Estimated by a model fitted to DFT

marcasite-type nickel diantimonide (010)/β-Ba2TiO4(10-1) by ML-estimated r²SCAN+rVV10 (remark: this method failed a lab check: work of separation) => ideal work of separation 0.77 J/m2
orthorhombic K2PtS2(011)/cubic gallium antimonide (110) by ML-estimated r²SCAN+rVV10 => ideal work of separation 0.27 J/m2
orthorhombic ditungsten carbide (010)/trigonal tantalum hemicarbide (0001) by ML-estimated r²SCAN+rVV10 => ideal work of separation 5.68 J/m2
cubic praseodymium hexaboride (111)/hexagonal technetium(0001) by ML-estimated r²SCAN+rVV10 => ideal work of separation 3.14 J/m2